ML estimates for possibly hypothetical materials (not simulated directly).

Calculations on Ca₂Pm₂CoRu₃Cl₁₂F₄ (Cmmm, No. 65) with ML-r²SCAN+U (remark: 4f levels left out) yield a gap slope with pressure of -12 meV/GPa.

Calculations on Ba2SrS3 (P-3m1) with ML-r²SCAN+rVV10 yield a gap slope with pressure of -36 meV/GPa.